ML-r2SCAN+rVV10 shifted to the HSE06 gap predicts that Pa2BaRb2S7 (I4/mmm, no. 139) has an ordinary refractive index at 589 nm of 2.6.